These calculated values have been blurred a little, so none is exact

{"formula": "monoclinic HfO2", "case": "C_O-La_Hf pair", "xc": "approximate HSE06", "remark": "the host may rearrange around C_O–La_Hf(+5); C_O–La_Hf(+5) may not be converged", "E_C − ε(+5/+3) [eV]": 2.99}
{"formula": "hexagonal BN", "case": "nearest-neighbor pair of a vacancy on the N site and C substituting for N", "xc": "approximate HSE06", "remark": "C_N–v_N(0) has rearranged away from the named sites", "complex binding energy for total charge 0 [eV]": 2}